compound & symmetry & system & theory & remark & result \\
\hline
Sc3CdSi3Ge2 & P-62m & - & ML-DFT (r2SCAN) & - & Debye characteristic temperature 387 K \\
Ca3Ge2As4 & P21/c & O_As center, in the growth that favours it most & ML-r2SCAN with HSE06 band edges & further charges may be stable & E_form at the VBM (q = +1) 1.19 eV \\